# Values estimated by a neural network for real and hypothetical materials

Re13V6 (Immm)
functional: ML-r2SCAN+U
bare conduction-electron plasma energy E_p: 4.89 eV

Cs2KNi2Ge6Ir4 (F222)
functional: ML-r2SCAN
bare conduction-electron plasma energy E_p: 2.56 eV

Al3CaMo4Ti4V2 (Cmcm)
functional: ML-r2SCAN
bare conduction-electron plasma energy E_p: 2.61 eV

Ir2Pt4SbSi3 (P-4m2)
functional: ML-r2SCAN
bare conduction-electron plasma energy E_p: 4.41 eV